Estimates, from a fitted model

# ML-estimated C_11 [GPa]; ML-estimated Debye temperature [kelvins]; ML-estimated highest zone-center phonon frequency [cm⁻¹]
ordered Li1.5Rb0.5CrO4 (P-3m1) | 62, 340, 980
HfSb3 | 140, 240, 180
Nb3.94Ge0.06 | 249, 270, 220
K3O2 | 62, 290, 450
Pr3TmIrO8 | 232, 370, 680
Ta0.904Nb0.096 | 272, 250, 190
Ga7AgSe11 | 63, 230, 290
Cu2.7722Pd0.177Al0.9088Be0.142 | 175, 350, 400
Sr15ErSi11 | 74, 270, 310
Zn2ZrO4 | 245, 480, 710
MgBrF (P4/nmm) | 99, 310, 460
CdHF (P4/nmm) | 68, 240, 1300
K2GaSb5F30 | 36.0, 230, 740
Dy2Ge5S13 | 62, 250, 430
YTiIr | 154, 220, 260
CeB2CFe2 | 322, 510, 900
Sr4SnN2F4 | 107, 310, 560
Ba2SrSeO6 | 177, 380, 750
Al7S10 | 167, 520, 470
Rh0.9H0.1 (Fm-3m) | 424, 470, 390
Cs2SrTeO4 | 54, 190, 680
CrNiO2 | 257, 500, 670
Mg2.43Fe0.423Mn0.047Ca0.12Al1.98Si3O12 | 301, 790, 1000
MnP3 | 258, 620, 520
erbium orthoniobate | 272, 430, 820
YSbO4 | 274, 470, 760
Cu2.97Cs0.03Se2 (P-421m) | 101, 230, 240
CrAsMg | 121, 320, 310
zirconium(IV) iodide | 18.1, 110, 230
lithium chlorate | 52, 350, 1000
Cd0.98In0.02 | 97, 200, 120
ReAl2 (P63/mmc) | 325, 470, 410